Neural-network predictions for real and hypothetical materials (not first-principles results):

Q: What does ML-r²SCAN give for tetragonal Pd2PtTa (I-4m2)?
A: The real relative permittivity (n² − k²) at 633 nm is 18.0.

Q: What does ML-r²SCAN give for Ca3In2P4 (Pnnm)?
A: The elastic modulus is 86 GPa.